Surrogate-model predictions for possibly hypothetical materials.

RaNi11GeBi3As (space group #111)
functional: ML-r2SCAN meta-GGA
shear modulus G: 33 GPa

Sn6Mn6Au (space group #191)
functional: ML-r2SCAN meta-GGA
shear modulus G: 41 GPa